Machine-learning estimates, not calculations

crystal & method & remark & result \\
\hline
film of PtTe2 (0001) [P-3m1] on LiTl (110) [Pm-3m] & ML-r2SCAN+rVV10 & - & separation work 0.84 J m⁻² \\
Pmmn RuB2(100) on Fm-3m PbF2(111) & ML-r2SCAN+rVV10 & this method failed a lab check: work of separation & separation work 1.06 J m⁻² \\
film of Cd (0001) [P6_3/mmc] on RuB2 (100) [Pmmn] & ML-r2SCAN+rVV10 & - & separation work 1.89 J m⁻² \\
Be (0001) deposited on Ta-terminated Ta2B (001) & ML-r2SCAN+rVV10 & this method has passed no lab check, and failed one on pairs that react & ideal work of separation (W_sep) 4.14 J m⁻² \\